Compound & Space group & Method & Remark & Highest Γ-point phonon frequency [cm-1] \\
\hline
CuF$_{14}$Mn$_{4}$Sn$_{2}$ & P$\bar{1}$ & ML-r2SCAN+U & without LO-TO splitting & 486 \\
MnO$_{5}$ScTi & Pnma & ML-r2SCAN+U & without LO-TO splitting & 841 \\
Fe$_{10}$HfY & Pmmm & ML-r2SCAN & without LO-TO splitting & 338 \\
Sr2Ru3O10 & P-1 & ML-r2SCAN & without LO-TO splitting & 761 \\
HfO$_{6}$PdRa$_{2}$ & Fm$\bar{3}$m & ML-r2SCAN & without LO-TO splitting & 720 \\
GeOsPSe$_{2}$ & P$\bar{6}$c2 & ML-r2SCAN & without LO-TO splitting & 401 \\
Ca8Mg4NiPd2S15 & I212121 & ML-r2SCAN & without LO-TO splitting & 365 \\
AlO$_{4}$Pt & Cmmm & ML-r2SCAN & without LO-TO splitting & 787 \\